Source of all values: a machine-learned model estimating the named method's output, not calculations or measurements. Some random noise has been added.

The neutral-interstitial binding energy for the platinum interstitial trapped by the vacancy-centred SV cluster in diamond-cubic Ge (Fd$\bar{3}$m), according to ML-predicted DFT-HSE06, is about 3.6 eV.
With exchange and correlation described by ML-predicted DFT-HSE06, the Eb (neutral pair from neutral constituents, positive means attraction) for the Ta–Au complex (Ta(i)–Au(i)) in Ge is 1.0 eV.
Our ML-predicted DFT-HSE06 estimate of the binding energy (positive if they attract) (between neutral defects) for the P-Li pair (P_Si–Liᵢ) in Si is about 0.6 eV.
Note on the titanium interstitial attached to a cluster of four Se substituted next to a vacancy in elemental silicon-I (remark: all defects neutral): incremental interstitial binding energy with ML-predicted DFT-HSE06 is 0.3 eV.
The value we adopt for the ML-predicted DFT-HSE06 binding energy of the complex for neutral defects (energy cost of separating the pair) of the Mg-Zr pair (Mg_Si–Zr_Ge) in zinc-blende GeSi (F-43m, #216, ordered alloy phase) is about 1.6 eV.
